Output of a DFT surrogate for materials that may not exist (not first-principles results).

When CeRu2SiC in Cmcm is calculated with ML-r2SCAN+rVV10, the estimated band gap is 0.0 eV. When Sr₃LaWN₅ in C2/c, monoclinic is calculated with ML-DFT (r2SCAN), the estimated band gap is 1.9 eV. We ran ML-DFT (r2SCAN) on In3Si2O8Br in Pnma and found that its estimated band gap is 3.0 eV. When Yb₄Ge₅Si₂ in P2/m, monoclinic is calculated with ML-DFT (r2SCAN), the estimated band gap is 0.0 eV. When CsW₂O₇ in P-42₁m, tetragonal is calculated with ML-r2SCAN+U, the estimated band gap is 0.4 eV. We ran ML-DFT (r2SCAN) on Ba₃NaLi₆Ca₂IrO₁₁ in C2/m, monoclinic and found that its estimated band gap is 0.4 eV. When Cr₂CuSnCl₈F₈ in Pmmn, orthorhombic is calculated with ML-r2SCAN+rVV10, the estimated band gap is 0.3 eV. When Ba₆ZnF₁₄ in R-3, rhombohedral is calculated with ML-DFT (r2SCAN), the estimated band gap is 6.4 eV. When Li₂Hg₃GeTe₃Se₂S in Cm, monoclinic is calculated with ML-r2SCAN+rVV10, the estimated band gap is 0.7 eV. When Si₂Hg₃Te₃Se₂ in R-3m, rhombohedral is calculated with ML-DFT (PBEsol), the estimated band gap is 0.1 eV. When SrCa₂In₄Ga₂Si₉ in P-1, triclinic is calculated with ML-DFT (r2SCAN), the estimated band gap is 0.0 eV. When NaTi₄GaPb₂N₂ in P6₃/mmc, hexagonal is calculated with ML-DFT (r2SCAN), the estimated band gap is 0.0 eV.